Compound  Symmetry  Case  Theory  Result
silver aluminum selenide (AgAl2Se4)  I-4, tetragonal  -  ML-r²SCAN+rVV10  plasma frequency 1.91 eV
lanthanum magnesium oxide (La4Mg3O10)  Cmce, orthorhombic  La and Mg on each other's sites, charge: 0  ML-r²SCAN+U  energy to exchange two nearby atoms 3.15 eV